In place of calculations or measurements, all entries below give a machine-learned model's estimate of what the named method would yield. Some random noise has been added.

Checked the ML-predicted HSE06 pair binding energy for Ge containing O on a host lattice site and the Mn-on-Ge substitution as nearest neighbours (remark: all defects neutral) and got 1.5 eV.
The value we adopt for the ML-predicted HSE06 binding energy (energy released when two neutral defects form a neutral pair) of the nearest-neighbour pair of an extra Zr atom between lattice sites and one Hf atom in an interstitial position in silicon is 1.3 eV.
The ML-predicted HSE06 value of the pair stabilization energy (energy saved by combining two neutral defects into a neutral complex) for the Ba-on-Si substitution and substitutional vanadium on the Si site side by side in silicon is about 3.4 eV.
ML-predicted HSE06 | a complex of one In atom in place of a host Ge atom and substitutional Cu on the Ge site at nearest-neighbour separation in SiGe, ordered as zinc blende (the real alloy is random) | binding energy (drop in energy from two distant neutral defects to one neutral pair) | 0.59 eV
Within the ML-predicted HSE06 approximation, the trapping energy (energy released when the neutral cluster binds one more neutral interstitial) for a vacancy with four Te on neighbouring lattice sites in Si after capturing the Pd_i defect takes the value about 0.17 eV.
Estimated pair binding energy (neutral charge states, negative if unbound) for Nb at an interstitial site and a substitutional vanadium atom on neighbouring sites in silicon (ML-predicted HSE06): 2.2 eV.
The ML-predicted HSE06 prediction for the interstitial trapping energy (energy before capture minus energy after, neutral charge states throughout) of a vacant site bordered by one S in substitutional positions in germanium after capturing Hf at an interstitial site is about 3.4 eV.
Evaluating the total binding energy for the Bi2MgV complex in Si (Fd-3m) (remark: all defects neutral) with ML-predicted HSE06 gives 6.09 eV.
The predicted pairing energy (isolated neutral defects minus neutral pair, positive if bound) for the Li_i defect paired with vanadium at a site normally held by Si at nearest-neighbour distance in SiGe (F-43m), using ML-predicted HSE06, is about 1.0 eV.
What does ML-predicted HSE06 give for the neutral-state binding energy of the Nb-on-Si substitution paired with Zr occupying one Si site at nearest-neighbour distance in Si? 2.5 eV.
